A fitted model's guesses for materials that may not exist.

Cu2In3 (R-3c) / ML-r2SCAN+rVV10 / interband ε2 (1 eV) 60
BiPdS (C2/m) / ML-r2SCAN+rVV10 / interband ε2 (1 eV) 21.9